CaCoO(AsO₄) (C2/c, #15); ML-r²SCAN (remark: without LO-TO splitting); ω_max(Γ) 874 cm-1
RbBO₃ (P2₁/c, #14); ML-r²SCAN (remark: without LO-TO splitting); ω_max(Γ) 1390 cm-1